Approximate values from a learned model for real and hypothetical materials (not calculations).

ML-r2SCAN with HSE06 band edges run on iridium monosilicide on diamond(110) (remark: this method failed a lab check) finished: n-type Schottky barrier = 4.5 eV
ML-r2SCAN run on Ba6Ge5OS15 (space group C2221) finished: formation energy = -1.5 eV per atom
ML-r2SCAN+rVV10 with HSE06 band edges run on Pm-3m SrTiO3(110) on P42/mmc PtS(001), fit 2 finished: VBO (SrTiO₃ relative to PtS) = -1.6 eV
ML-r2SCAN+rVV10 run on amorphous 63.6Y₂O₃-12.1B₂O₃-11.2Nb₂O₅-13.1WO₃ (mol%) (remark: a learned potential made the glass) finished: ρ = 5.2 g/cm³
ML-r2SCAN+rVV10 run on oP₁₀-CrB₄(100)/fluorite calcium fluoride (111) stack (remark: this method failed a lab check) finished: work of separation = 1.0 J/m^2
ML-r2SCAN run on ScGa3O6 (space group P-1) finished: electron effective mass m* = 0.3 m_e
ML-r2SCAN+rVV10 with HSE06 band edges run on monoclinic InGa₃N₄(010) [wurtzite (11-20)] with a P-AuBr(001) overlayer finished: VBO (AuBr relative to InGa₃N₄) = -0.1 eV
ML-r2SCAN run on Cr₄Ir₂Rh₃ (space group C2/m, monoclinic) finished: B0 = 208 GPa